Estimates, from a fitted model

ML-estimated forbidden gap [eV]
Cs2Te0.95Sn0.05Br4I2 [Fm-3m] | 1.8
W0.92Hf0.08Se2 | 1.5
Ba₃BPSe₀.₂S₆.₈ [Pnma] | 2.9
PdSe₀.₇SO₀.₃ | 1.1
HfS0.77Se1.23 | 1.5
HgSr₂Se₅ | 1.7
LiScS₂O₆ | 5.8
MnZnLi₃Sb₃ | 0.51